Machine-learning estimates for real and hypothetical materials (not first-principles results).

Q: What does ML-r2SCAN+rVV10 give for amorphous Si39Ta32S29 (remark: a learned potential made the glass)?
A: The Young's modulus (Y) is 104 GPa.

Q: What does ML-r2SCAN+rVV10 give for amorphous Ge10As33In57 (remark: a learned potential made the glass)?
A: The Young's modulus (Y) is 47.6 GPa.

Q: What does ML-r2SCAN+rVV10 give for a-Sb66In6Te15Se13 (remark: a learned potential made the glass)?
A: The Young's modulus (Y) is 28.7 GPa.

Q: What does ML-r2SCAN+rVV10 give for amorphous 41.7La2O3–48.5TiO2–9.8Nb2O5 (mol%) (remark: a learned potential made the glass)?
A: The Young's modulus (Y) is 89 GPa.